Approximate values: calculated results with some random noise added.

In the approximate r2SCAN meta-GGA description of C in place of As or P at the interface of In0.5Ga0.5As on InP(001) (0.72×10¹⁴ per cm²), the segregation energy (from the interior of InP) is -0.24 eV.
Based on approximate r2SCAN meta-GGA, the segregation energy (from the interior of Si) for S substituting for Ge or Si at the Ge/Si(110) heterointerface (1.59×10¹⁴/cm²) is estimated at -0.20 eV.
Applied to an interfacial Zn impurity occupying the Al, Ga or In site in the In0.5Al0.5As-on-In0.5Ga0.5As(001) heterostructure (1.44×10¹⁴/cm²), approximate r2SCAN meta-GGA gives the segregation energy (from the interior of In0.5Al0.5As) as -0.2 eV.
The approximate HSE06 hybrid DFT prediction for the segregation energy (from the interior of GaN) of H as an interstitial at the interface of Al0.25Ga0.75N on GaN(0001) (2.85×10¹⁴ per cm²) is -0.01 eV.
